Estimates from a network trained on simulations for possibly hypothetical materials

TiAl2 (space group Cmcm) was studied in ML-DFT (r2SCAN), where its average linear thermal expansion coefficient at 300 K equals 10.1 ppm/K.
Within ML-RPBE, the Ta2O3Al(0001) surface (space group P63/mmc) is found to have a sulfur adsorption energy calculated with the RPBE functional of -2.05 eV.